Surrogate-model predictions

CuAu(001)/BaAg5(11-21)
functional: ML-r²SCAN+rVV10
work of separation W_sep: 2.35 J/m2

rock salt-type KBr(001) covered by Fe(110)
functional: ML-r²SCAN+rVV10
remark: this method failed a lab check: a work of adhesion's change between two substrates
work of separation W_sep: 0.43 J/m2

I4/m Nb5Te4(110) on Pm-3n Nb3Au(100)
functional: ML-r²SCAN+rVV10
work of separation W_sep: 1.86 J/m2

Hf(0001)/InTe(111)
functional: ML-r²SCAN+rVV10
work of separation W_sep: 2.3 J/m2

TmMg(100)/Y2MoO6(010)
functional: ML-r²SCAN+rVV10
remark: this method failed a lab check: work of separation
work of separation W_sep: 3.36 J/m2

LaZn(110)/InGaSb2(112) [zincblende (110)]
functional: ML-r²SCAN+rVV10
remark: this method failed a lab check: work of separation
work of separation W_sep: 1.65 J/m2

Ti6O(0001)/Ta5N6(0001)
functional: ML-r²SCAN+rVV10
work of separation W_sep: 3.15 J/m2

PtTe(0001)/CuRhO2(10-14)
functional: ML-r²SCAN+rVV10
remark: this method failed a lab check: work of separation
work of separation W_sep: 0.81 J/m2

MnP-type NiGe(210) covered by CuAu(101)
functional: ML-r²SCAN+rVV10
remark: this method has passed no lab check, and failed one on pairs that react
work of separation W_sep: 2.21 J/m2

Tl(0001) on Sr-ended SrVO3(001) (cubic perovskite structure)
functional: ML-r²SCAN+rVV10
remark: this method has passed no lab check, and failed one on pairs that react
work of separation W_sep: 0.62 J/m2

CaS(100)/MgSe2(100)
functional: ML-r²SCAN+rVV10
work of separation W_sep: 0.38 J/m2

P63/mmc Nb2AlC(0001) on P63/mmc TaS2(0001)
functional: ML-r²SCAN+rVV10
work of separation W_sep: 3.02 J/m2

Li(110) on WC-ended W2C(110) (ζ-Fe2N structure)
functional: ML-r²SCAN+rVV10
remark: this method has passed no lab check, and failed one on pairs that react
work of separation W_sep: 2.72 J/m2

TaSi2(0001)/YPt3(100)
functional: ML-r²SCAN+rVV10
work of separation W_sep: 4.93 J/m2

fluorite-type SrF2(110) covered by La(111)
functional: ML-r²SCAN+rVV10
remark: this method failed a lab check: a work of adhesion's change between two substrates
work of separation W_sep: 0.9 J/m2

MnPt(001)/Ru5Si3(010)
functional: ML-r²SCAN+rVV10
work of separation W_sep: 4.08 J/m2

trigonal boria-type B2O3(01−11) covered by La(111)
functional: ML-r²SCAN+rVV10
remark: this method failed a lab check: a work of adhesion's change between two substrates
work of separation W_sep: 0.84 J/m2

IrGe(001)/CaAl4O7(100)
functional: ML-r²SCAN+rVV10
remark: this method failed a lab check: work of separation
work of separation W_sep: 0.9 J/m2

TlCl(100)/Ag2BaS2(0001)
functional: ML-r²SCAN+rVV10
work of separation W_sep: 0.46 J/m2

PtCoO2(0001)/Cs2PbCl6(100)
functional: ML-r²SCAN+rVV10
remark: this method failed a lab check: work of separation
work of separation W_sep: 0.74 J/m2

Ti8C5(0001)/Ti3AlN(111)
functional: ML-r²SCAN+rVV10
work of separation W_sep: 5.9 J/m2

Hf5Ge3(10-10)/CdTe(110)
functional: ML-r²SCAN+rVV10
remark: this method failed a lab check: work of separation
work of separation W_sep: 1.84 J/m2

P6/mmm LaZn5(0001) on C2/m CuNbO3(021)
functional: ML-r²SCAN+rVV10
remark: this method failed a lab check: work of separation
work of separation W_sep: 1.63 J/m2

P21 Te2O5(001) on P63/mmc LiO(0001)
functional: ML-r²SCAN+rVV10
work of separation W_sep: 0.81 J/m2